- MgSe2O6F2 (space group P-3): ML-r2SCAN+rVV10 shifted to the HSE06 gap direct absorption onset at α = 1 μm⁻¹ 6.38 eV
- Ba3Al2Sb4 (space group Pnma): ML-r2SCAN+rVV10 shifted to the HSE06 gap direct absorption onset at α = 1 μm⁻¹ 1.43 eV